compound  space group  case  theory  remark  result
amorphous niobium lithium oxide (Nb0.78Li0.22O2.06)  -  -  ML-r2SCAN+rVV10  a learned potential made the glass  density 4.18 g/cm^3
MnSiSe  P4/nmm  (001) surface  ML-RPBE  -  ΔE_CO* (RPBE) -0.09 eV
Ag3Nb  P63/mmc  -  ML-DFT-r2SCAN  -  shear modulus μ 38.6 GPa
amorphous aluminum zinc indium oxide (Al0.37Zn0.32In0.31O1.34)  -  -  ML-r2SCAN+rVV10  a learned potential made the glass  density 5.12 g/cm^3
CoZnNa2F6  P21/c  -  ML-r2SCAN+U+rVV10  -  valence-band hole effective mass 12.7 m_e
Pm-3m TaIr3(110) on I4/mmm BaO2(001)  -  -  ML-r2SCAN+rVV10  this method failed a lab check  work of separation per unit area 3.62 J/m2
Ga2Mn2Ge  P-3m1  -  ML-DFT-r2SCAN  -  bulk modulus B0 81 GPa
P3221 SiO2 (01-11) covered by I4/mmm Ca2ZnN2 (001)  -  -  ML-r2SCAN+rVV10 with HSE06 band edges  -  valence band offset of Ca2ZnN2 with respect to SiO2 4.44 eV
ZnIn  P63/mmc  -  ML-DFT-r2SCAN  -  bulk modulus B0 57 GPa
LaBr3  C2/m  -  ML-r2SCAN and r2SCAN+rVV10  -  εs 7.8
LaAl0.5In0.5O3/CaHf0.25Ti0.75O3 heterostructure (substrate: LaScO3(001))  -  -  an ML model of a dielectric-dependent hybrid + SOC  this method failed a lab check  valence band offset of LaAl0.5In0.5O3 with respect to CaHf0.25Ti0.75O3 -0.09 eV
amorphous titanium niobium silicon oxide (Ti0.61Nb0.31Si0.08O2.155)  -  -  ML-r2SCAN+rVV10  a learned potential made the glass  modulus of elasticity 97 GPa
Y6As5P  C2/m  -  ML-r2SCAN+rVV10  -  shear modulus μ 59 GPa
C12H11BrN2S  Cc  -  ML-r2SCAN+rVV10  -  valence-band hole effective mass 9.4 m_e
(100) Pt3NiCr surface  Cmcm  -  ML-DFT-r2SCAN  -  E_ads of CH3 (r2SCAN) 0.23 eV
InBe2SbN4  Pmn21  In diffusion via vacancies, ion charge: 2, path: the easiest  ML-HSE06 on a learned potential's paths  -  migration energy 1.75 eV